Task: estimate the ML-r²SCAN result for the (10-10) surface of Sc9Ga2Fe6Ge16 (P-62m).
Answer: work function Φ 4.00 eV

Q: What does an ML model of the study of adsorption in HSE06+D4 (starting from r2SCAN's structures) give for the hexagonal AlBaPt₂(112̄0) surface (#194)?
A: The E_ads of OH (HSE06+D4) is -1.56 eV.

Q: What does ML-HSE06 + spin-orbit coupling give for In0.4375Al0.3125Ga0.25As/CdTe on CdTe(001) (remark: this method failed a lab check)?
A: The band offset CBM(CdTe) − CBM(In₀.₄₃₇₅Al₀.₃₁₂₅Ga₀.₂₅As) is 0.83 eV.

Q: What does ML-r²SCAN give for TiPt₃/InGaP₂(001)?
A: The interfacial energy is 0.65 J/m^2.

Q: What does ML-r2SCAN+U give for rhombohedral MnNi₄O₈Pt₃ (#166)?
A: The predicted energy gap is 0.00 eV.

Q: What does ML-r2SCAN with HSE06 band edges give for Bi on the Ge site (Bi_Ge) in wurtzite-stannite copper cadmium germanium selenide (remark: further charges may be stable)?
A: The (0/-1) thermodynamic transition level above the valence band edge is 0.67 eV.

Q: What does ML-GGA-PBEsol give for trigonal HN₄W₃ (#156)?
A: The bulk modulus B is 188 GPa.

Task: estimate the ML-r²SCAN result for the (01-12) surface of MgMnF6 (R-3) (from the bulk band edges).
Answer: IP 10.59 eV

Q: What does ML-r²SCAN give for the (10-2) surface of CaAgZn (Pm)?
A: The surface energy γ is 0.79 J/m^2.

Task: estimate the ML-r2SCAN with HSE06's shift result for a-Al₂O₃-GeO₂-ZnO (36.1 mol% Al₂O₃ and 27.2 mol% ZnO, balance GeO₂) (remark: a learned potential made the glass; this method failed a lab check).
Answer: predicted E_g (Tauc) 4.22 eV

Task: estimate the ML-r2SCAN+rVV10 result for Cu(001) on Ti-ended Ti2SC(0001) (211 MAX structure) (remark: this method failed a lab check).
Answer: work of separation W_sep 4.10 J/m^2

Q: What does ML-HSE06 + spin-orbit coupling give for the AlAs₁₋ₓSbₓ (x = 0.625)/InAs₁₋ₓSbₓ (x = 0.5) heterojunction (substrate: GaSb(001)) (remark: this method failed a lab check)?
A: The band offset VBM(AlAs₀.₃₇₅Sb₀.₆₂₅) − VBM(InAs₀.₅Sb₀.₅) is -0.42 eV.